Approximate values: calculated results with some random noise added.

Density functional theory with approximate r2SCAN (Ansatz, on a learned potential's structure, mesh ang: 32) puts the ΔE_seg per defect for a Σ3(111) grain boundary in Mo with O in hole 1 and S in hole 3 and its roomy atom taken out and S for its tight atom at -1.85 eV.
System: the Cu Σ3(111) CSL boundary with O solute in interstitial void no. 3 (3-fold simulation cell); functional: approximate r²SCAN; ΔE_seg per defect: -0.32 eV.
Note that the approximate r²SCAN ΔE_seg per defect for a (11-23) grain boundary in Ru, second form, with its roomy atom taken out and its tight atom taken out is about -2.05 eV.
Density functional theory with approximate r²SCAN puts the ΔE_seg per defect for the second structure of the Σ = 27 (552) molybdenum grain boundary decorated with carbon in both interstitial void 2 and the spacious substitutional site at -0.66 eV.
Applied to a Σ5(210) Cu grain boundary with C at interstitial sites 1 and 2, approximate r²SCAN gives the ΔE_seg per defect as about -1.60 eV.
The approximate r2SCAN (Ansatz, on a learned potential's structure, mesh ang: 24) data give the ΔE_seg per defect for a Σ13(134) grain boundary in Ir with N in hole 3 and F for its roomy atom and N for its tight atom as about -0.9 eV.
The entry for a Σ9(221) grain boundary in Ir with its roomy atom taken out records the approximate r2SCAN (Ansatz, on a learned potential's structure, mesh ang: 24) ΔE_seg per defect as -1.15 eV.
The ΔE_seg per defect for the Σ5(210) grain boundary of Cu doped interstitially with C at site 2, according to approximate r2SCAN (Ansatz, on a learned potential's structure, mesh ang: 32), is -0.79 eV.
The ΔE_seg per defect that approximate r²SCAN assigns to a Σ5(210) grain boundary in Rh with S at interstitial site 1 and C at interstitial site 2 is about -1.10 eV.
Result for a Σ11(113) Ir grain boundary with O segregated to interstitial site 3, approximate r²SCAN level, ΔE_seg per defect: about -1.06 eV.
For a Σ5(310) grain boundary in Mo with O for its roomy atom, in a 2-fold cell, the ΔE_seg per defect at the approximate r2SCAN (Ansatz, on a learned potential's structure, mesh ang: 32) level of theory is -1.10 eV.
For the ΔE_seg per defect for the Σ5(210) grain boundary of Co doped interstitially with F at site 1, the approximate r2SCAN (Ansatz, relaxing) value is -1.5 eV.
Note on the Ru (10-12) grain boundary with C at interstitial site 1: ΔE_seg per defect with approximate r²SCAN is about -0.1 eV.
The approximate r2SCAN (Ansatz, on a learned potential's structure, coarse mesh) functional places the ΔE_seg per defect for a Ru (11-22) grain boundary with C at interstitial site 1 and O at interstitial site 3 at about -1.30 eV.
Approximate LDA (VASP, on a learned potential's structure, mesh ang: 32) ΔE_seg per defect for a Σ3 twist (110) grain boundary in Mo with S for its roomy atom: about -1.3 eV.
